formula  symmetry  case  method  heat of solution from its element [eV]
Ru  Im-3m  dilute Ni solute  ML-r2SCAN  0.3